At the ML-r²SCAN+D3 level, amorphous Si51Se28Te21 (remark: a learned potential made the glass) shows a formation energy per atom of -0.15 eV per atom. At the ML-r²SCAN+D3 level, Te42Si38Ge20 glass (remark: a learned potential made the glass) shows a formation energy per atom of 0.06 eV per atom.